Estimated by a model fitted to DFT

With surrogate r2SCAN+rVV10, we obtain for a PdTe2(0001)/ScTe(10-10) stack a work per unit area to separate the interface into two free surfaces of 0.52 J/m2.
Calculations on a GdScO3(110)/Ba2MgWO6(111) stack with surrogate r2SCAN+rVV10 yield a work per unit area to separate the interface into two free surfaces of 1.74 J/m2.
Calculations on a Ti6Ge5(110)/AuSn(10-11) stack with surrogate r2SCAN+rVV10 yield a work per unit area to separate the interface into two free surfaces of 2.18 J/m2.
With surrogate r2SCAN+rVV10, we obtain for an Ir2P(111)/Ba3Nb2O8(0001) stack (remark: this method failed a lab check: work of separation) a work per unit area to separate the interface into two free surfaces of 0.44 J/m2.
Calculations on a Sb2Te(0001)/Hf5Te4(110) stack with surrogate r2SCAN+rVV10 yield a work per unit area to separate the interface into two free surfaces of 0.57 J/m2.
Calculations on a Ru(10-10)/InN(10-10) stack with surrogate r2SCAN+rVV10 (remark: this method failed a lab check: work of separation) yield a work per unit area to separate the interface into two free surfaces of 2.81 J/m2.
Calculations on a ThN(100)/Ta3Al2C(100) stack with surrogate r2SCAN+rVV10 yield a work per unit area to separate the interface into two free surfaces of 2.84 J/m2.
With surrogate r2SCAN+rVV10, we obtain for a MgPd(111)/cubic TaN(100) stack a work per unit area to separate the interface into two free surfaces of 2.03 J/m2.
Calculations on an Y3Ge5(001)/KLaS2(10-14) stack with surrogate r2SCAN+rVV10 (remark: this method failed a lab check: work of separation) yield a work per unit area to separate the interface into two free surfaces of 0.61 J/m2.
Calculations on a FeNi(001)/ScAlO3(100) stack with surrogate r2SCAN+rVV10 (remark: this method failed a lab check: work of separation) yield a work per unit area to separate the interface into two free surfaces of 2.5 J/m2.
With surrogate r2SCAN+rVV10, we obtain for R-3m RbSmS2(10-14) on Pnma P2O5(100) a work per unit area to separate the interface into two free surfaces of 0.32 J/m2.
Calculations on Pm-3m VIr3(111) on C2/c Ta2O5(110) with surrogate r2SCAN+rVV10 (remark: this method failed a lab check: work of separation) yield a work per unit area to separate the interface into two free surfaces of 1.51 J/m2.